# Predictions of a model fitted to DFT for materials that may not exist (not first-principles results)

We ran ML-r2SCAN on Ba7GdMg8Zn7Pt15 (Cm) and found that its plasma energy ħω_p is 2.79 eV. When ScTi2C2 (Immm) is calculated with ML-r2SCAN, the plasma energy ħω_p (r2SCAN) is 3.43 eV. We ran ML-r2SCAN on Hf3Cu2Pt (P4/mmm) and found that its plasma energy ħω_p is 4.08 eV. When La6CoAl2 (I4/mmm) is calculated with ML-r2SCAN, the plasma energy ħω_p is 2.89 eV. When ScTa5Ni2B6C4 (Cmcm) is calculated with ML-r2SCAN, the plasma energy ħω_p (r2SCAN) is 2.97 eV. When Nd5AgSe4 (P6/mmm) is calculated with ML-r2SCAN+rVV10, the plasma energy ħω_p is 2.66 eV. When PrIr2Ga2 (P4/nmm) is calculated with ML-r2SCAN, the plasma energy ħω_p is 3.98 eV. We ran ML-r2SCAN on La8Cd3Ag3Sn2 (I4/mmm) and found that its plasma energy ħω_p is 2.24 eV. We ran ML-r2SCAN on Si3Ni15P2 (Pm) and found that its plasma energy ħω_p (r2SCAN) is 2.68 eV. When Sc4Ru2In5 (P2/m) is calculated with ML-r2SCAN, the plasma energy ħω_p is 3.87 eV. When Nb5Mo4Al (P4/mmm) is calculated with ML-r2SCAN, the plasma energy ħω_p is 4.41 eV. We ran ML-r2SCAN on Mg2Rh3Zn3 (R3m) and found that its plasma energy ħω_p is 4.71 eV. We ran ML-r2SCAN+rVV10 on Pd6PBi2 (P-62m) and found that its plasma energy ħω_p is 4.10 eV. We ran ML-r2SCAN on NdAl3In3Bi8 (Immm) and found that its plasma energy ħω_p is 4.10 eV. When Sr4FeSnO8 (P4/mmm) is calculated with ML-r2SCAN+U, the plasma energy ħω_p is 1.53 eV. When La14HfMg (Amm2) is calculated with ML-r2SCAN, the plasma energy ħω_p is 1.91 eV. We ran ML-r2SCAN on Ti4Ta (R-3m) and found that its plasma energy ħω_p is 3.58 eV. When YScSb2 (P4/mmm) is calculated with ML-r2SCAN+rVV10, the plasma energy ħω_p is 2.57 eV. When BaSm6GdC3O4 (I41/amd) is calculated with ML-r2SCAN, the plasma energy ħω_p is 2.98 eV. When ScHf3Mn4 (P4/mmm) is calculated with ML-r2SCAN, the plasma energy ħω_p is 4.20 eV. We ran ML-r2SCAN on HfTiVIr (F-43m) and found that its plasma energy ħω_p is 2.74 eV. We ran ML-r2SCAN on MnPd6Au2 (C2/m) and found that its plasma energy ħω_p is 4.23 eV. When Mg3Zr15Fe6Ge9Pd (Cm) is calculated with ML-r2SCAN, the plasma energy ħω_p is 1.48 eV. When Zr4Sc4SnAsPd2 (P4/mcc) is calculated with ML-r2SCAN, the plasma energy ħω_p is 2.36 eV.